Surrogate-model predictions for materials that may not exist (not simulated directly).

GaTiAsO6 in No. 150 / ML-r2SCAN / static dielectric constant: 26.6